Estimates, from a fitted model

For each compound: ML-estimated heat of formation [eV per atom]; ML-estimated Debye characteristic temperature [K]; ML-estimated point of fusion [K]
Ca5As3IO12 | -2.6 403 1700
B4Al2O9 | -3.0 868 1200
HPt | 0.09 262 1000
Na2Ca6Al2Ge5 | -0.56 308 1300
SeF6 | -1.6 152 150
lithium auride | -0.48 202 1100
Sr3Pb | -0.48 159 1300
YbY3Co5 | -0.21 236 1200